| Crystal | Space group | Case | Method | Remark | Result |
|---|---|---|---|---|---|
| BaZrxSn1−xO3 (x = 0.5)/KTaO3 heterojunction on LaAl0.75In0.25O3(001) | - | - | an ML model of a dielectric-dependent hybrid+SOC | this method failed a lab check | electron barrier from the first layer into the second -2.70 eV |
| olivine AsLiMnO4 | - | neutral oxygen vacancy (V_O), under oxygen-rich conditions | ML-r²SCAN | - | formation energy 2.38 eV |
| AsK3Se4 | Pnma | - | ML-r2SCAN+rVV10 | - | mean electron effective mass 0.86 m_e |
| film of La(111) on WSi2(101) | - | - | ML-r2SCAN+rVV10 | this method failed a lab check | work of separation 3.21 J/m² |
| Cu3Sn(001)/SnTe(100) contact | - | - | ML-r2SCAN+rVV10 with HSE06 band edges | this method failed a lab check | electron barrier 0.42 eV |
| GaInIrO5 | Fmm2 | - | ML-r²SCAN | - | estimated band gap 0.00 eV |
| K2LaNpS4 | P2/m | - | ML-r2SCAN+rVV10 | - | shear modulus 26.9 GPa |
| Ga6SrZn2 | P4/mmm | - | ML-r²SCAN | - | formation energy -0.14 eV/atom |